Values estimated by a neural network for real and hypothetical materials:

SbTeSe2 (P1), at 300 K; ML-r2SCAN+rVV10; lattice contribution to thermal conductivity in the isotopically pure limit 0.56 W/m·K
Sr2Al2O5 (strontium aluminum oxide) (Pna2_1), temperature: 300; ML-DFT (r2SCAN); isotropic average of the lattice thermal conductivity tensor at 300 K without isotopic disorder (phonon Boltzmann equation, r2SCAN meta-GGA) 2.21 W/m·K
LaY3(BO3)4 (R32), at 300 K; ML-DFT (r2SCAN); lattice contribution to thermal conductivity in the isotopically pure limit 1.78 W/m·K
KBa2CaHf3AsO12 (P1), temperature: 300; ML-DFT (r2SCAN); isotropic average of the lattice thermal conductivity tensor at 300 K without isotopic disorder (phonon Boltzmann equation, r2SCAN meta-GGA) 2.20 W/m·K